{"compound": "Ru2ZrIn", "space_group": "P1", "method": "ML-r2SCAN", "λ × ρ0 [×10⁻¹⁶ Ω m²]": 20.5}
{"compound": "Li2CuIn2", "space_group": "I41/amd", "method": "ML-r2SCAN", "λ × ρ0 [×10⁻¹⁶ Ω m²]": 13.1}
{"compound": "Sr3Y2MgAl12Pd6", "space_group": "P-42m", "method": "ML-r2SCAN", "λ × ρ0 [×10⁻¹⁶ Ω m²]": 18.7}
{"compound": "Y3Mg3Pt2Au", "space_group": "P-62m", "method": "ML-r2SCAN", "λ × ρ0 [×10⁻¹⁶ Ω m²]": 15.3}